LiCr4Ag3S8 [P-3m1] by ML-DFT (r2SCAN) => electronic part of the relative permittivity (ε_el) 9